At the ML-r²SCAN level, SnCoLi2S4 (Pc, monoclinic) shows an effective mass of holes in the c direction of 5 m₀.